Estimated by a model fitted to DFT

## HoTe(100)/NiSb(101̄1) interface
surrogate r2SCAN+rVV10 results
work of interfacial separation: 1.75 J/m2

## Sb(0001) on SrVO3(110) (cubic perovskite structure)
surrogate r2SCAN+rVV10 results
remark: this method has passed no lab check, and failed one on pairs that react
work of separation (WoS): 0.37 J/m2

## MnIr(110)/YH₂(110) interface
surrogate r2SCAN+rVV10 results
work of interfacial separation: 2.59 J/m2

## Ba₃SiO₅(001)/AgYTe₂(001) interface
surrogate r2SCAN+rVV10 results
work of interfacial separation: 1.26 J/m2

## AlB2-type YSi₂(101̄1)/Sr₂PdO₃(101) interface
surrogate r2SCAN+rVV10 results
remark: this method failed a lab check: work of separation
work of interfacial separation: 1.06 J/m2

## tetragonal PbTiO₃(210)/AlInP₂(100) [zincblende (110)] interface
surrogate r2SCAN+rVV10 results
work of interfacial separation: 1.09 J/m2

## P63/mmc Zr(10-10) on Cmc21 Ge2ON2(110)
surrogate r2SCAN+rVV10 results
remark: this method failed a lab check: work of separation
work of interfacial separation: 3.75 J/m2

## Sn(100)/Bi₄Se₃(0001) interface
surrogate r2SCAN+rVV10 results
work of interfacial separation: 0.5 J/m2

## SrTl(100)/BaPd(010) interface
surrogate r2SCAN+rVV10 results
work of interfacial separation: 1.16 J/m2

## Pnma MgB4(001) on P-4m2 Si3Ge(110) [diamond structure (100)]
surrogate r2SCAN+rVV10 results
work of interfacial separation: 2.44 J/m2

## Pm-3m SrHg(100) on R-3c Zr3O(10-11)
surrogate r2SCAN+rVV10 results
work of interfacial separation: 2.13 J/m2

## LaNi₂(111)/Li(110) interface
surrogate r2SCAN+rVV10 results
work of interfacial separation: 1.18 J/m2

## Ac(111)/Ir(100) interface
surrogate r2SCAN+rVV10 results
work of interfacial separation: 4.42 J/m2

## NbB(010)/SrMoO₄(101) interface
surrogate r2SCAN+rVV10 results
remark: this method failed a lab check: work of separation
work of interfacial separation: 1.49 J/m2

## NdGa₂(101̄1)/Y₂C₃(110) interface
surrogate r2SCAN+rVV10 results
work of interfacial separation: 1.99 J/m2

## bcc W(110)/Sr₂NI(0001) interface
surrogate r2SCAN+rVV10 results
remark: this method failed a lab check: work of separation
work of interfacial separation: 0.36 J/m2

## Pbam Pb3O4(100) on F-43m BeS(110)
surrogate r2SCAN+rVV10 results
work of interfacial separation: 1.21 J/m2

## P63/mmc RhTe(10-10) on P42/mnm SnO2(100)
surrogate r2SCAN+rVV10 results
remark: this method failed a lab check: work of separation
work of interfacial separation: 0.41 J/m2

## ZrSi(010)/ferroelectric orthorhombic HfO₂(110) interface
surrogate r2SCAN+rVV10 results
remark: this method failed a lab check: work of separation
work of interfacial separation: 1.52 J/m2

## PdGa(110)/CsICl₂(112̄0) interface
surrogate r2SCAN+rVV10 results
remark: this method failed a lab check: work of separation
work of interfacial separation: 0.85 J/m2

## tetragonal HfO₂(001)/InP(110) interface
surrogate r2SCAN+rVV10 results
work of interfacial separation: 0.7 J/m2

## Fm-3m NbN(100) on Pnma Mg2SiO4(100)
surrogate r2SCAN+rVV10 results
remark: this method failed a lab check: work of separation
work of interfacial separation: 1.3 J/m2

## Sr₃Sn₂O₇(100)/SrHBr(001) interface
surrogate r2SCAN+rVV10 results
work of interfacial separation: 0.43 J/m2

## Mo₂C(010)/Ti₂GaC(0001) interface
surrogate r2SCAN+rVV10 results
work of interfacial separation: 4.8 J/m2

## P-3m1 NiTe2(0001) on F-43m GaN(110)
surrogate r2SCAN+rVV10 results
remark: this method failed a lab check: work of separation
work of interfacial separation: 0.59 J/m2

## Mg₂Sn(110)/SiGe(110) interface
surrogate r2SCAN+rVV10 results
work of interfacial separation: 1.42 J/m2

## InAs(110)/ScNiSb(110) interface
surrogate r2SCAN+rVV10 results
work of interfacial separation: 1.97 J/m2

## Fm-3m LaSe(100) on Pmmn TaNi3(010)
surrogate r2SCAN+rVV10 results
work of interfacial separation: 2.93 J/m2

## Na(110)/OsB₂(210) interface
surrogate r2SCAN+rVV10 results
remark: this method has passed no lab check, and failed one on pairs that react
work of separation (WoS): 1.77 J/m2

## P-6m2 WC(10-10) on Pnma YAlO3(100)
surrogate r2SCAN+rVV10 results
remark: this method failed a lab check: work of separation
work of interfacial separation: 1.32 J/m2

## Bi₂Te₂S(0001)/PbTi₃O₇(100) interface
surrogate r2SCAN+rVV10 results
work of interfacial separation: 0.29 J/m2

## hexagonal MoS₂(0001)/Bi₁₂SiO₂₀(110) interface
surrogate r2SCAN+rVV10 results
work of interfacial separation: 0.28 J/m2